Estimates, from a fitted model

ML-estimated band gap [eV]:
Cs2In2SnCl4: 2.23
K3Ti2Ag3Sn3S13: 1.57
mercury cadmium telluride Hg0.51Cd0.49Te: 0.38
PrHgSF: 2.04
Ga0.7Al0.3SbS4: 2.38
Y6MgSi2S14: 2.78
Rb2Nd2Si3N10: 3.57
Zn2Ge0.12Si0.88: 1.00
TeMo2S3: 1.55
K3Mo1.84Sb0.16Br9: 1.78
Gd2Zr2S2O5: 3.21
Tl2Te2.85Se0.15: 0.58
iron gadolinium vanadium oxide Fe2GdVO6: 1.00
beryllium cadmium gallium sulfide BeCd3Ga2S7: 3.04
CdSiAs1.8P0.2: 1.61
sodium scandium selenide Na9Sc13Se24: 1.97
sodium indium tin selenide Na2In2SnSe6: 2.20
scandium mercury selenide Sc2HgSe4: 1.01
GaSb0.9As0.1: 0.65
Rb3ZrH2SeO5F5: 5.23
lanthanum tin oxide LaSnO3: 2.53
TlSbTe2PdSe: 0.38
Hf0.1Zr0.9S2: 1.77
PdP0.5As1.5 (P21/c): 0.57